ML-r²SCAN+rVV10 gives Nb4HTe8 (P63/mmc) a volume per atom of 25.8 Å³/atom.